Rough figures, taken from calculations and perturbed at random

formula & case & theory & result \\
\hline
monoclinic HfO$_2$ & pair made of Zr replacing Hf and In replacing Hf ($\mathrm{Zr_{Hf}}$–$\mathrm{In_{Hf}}$) & approximate HSE06 & binding energy for $\mathrm{In_{Hf}}^{×}$ + $\mathrm{Zr_{Hf}}^{×}$ -> ($\mathrm{In_{Hf}}$–$\mathrm{Zr_{Hf}}$)$^{×}$ (isolated defects minus complex) 0.06 eV \\
indium phosphide (InP) & pair made of the H interstitial and C replacing P ($\mathrm{H_{i}}$–$\mathrm{C_{P}}$) & approximate HSE06 & binding energy for Fermi energy at mid-gap (isolated defects minus complex) 1.37 eV \\